Surrogate-model predictions

{"compound": "orthorhombic CaPtO3(010) covered by monoclinic TaSb2(10-1)", "method": "ML-predicted r2SCAN+rVV10", "remark": "this method failed a lab check: work of separation", "ideal work of separation (W_sep) [J/m^2]": 1.04}
{"compound": "Ca(001) on Al-ended Ta2AlC(0001) (211 MAX structure)", "method": "ML-predicted r2SCAN+rVV10", "remark": "this method has passed no lab check, and failed one on pairs that react", "separation work [J/m^2]": 1.83}
{"compound": "P63/mmc Re(0001) on Cmcm InI(010)", "method": "ML-predicted r2SCAN+rVV10", "remark": "this method failed a lab check: work of separation", "ideal work of separation (W_sep) [J/m^2]": 1.26}
{"compound": "La(001) on B-ended YB2(0001) (aluminium diboride structure)", "method": "ML-predicted r2SCAN+rVV10", "remark": "this method has passed no lab check, and failed one on pairs that react", "separation work [J/m^2]": 4.46}